Estimates for ideal, clean interfaces

| Crystal | Functional | Work of separation per unit area [J/m2] |
|---|---|---|
| tetragonal Hf₃Ge (100)/tetragonal Hf₃Te₂ (001) | ML-estimated r2SCAN+rVV10 | 1.6 |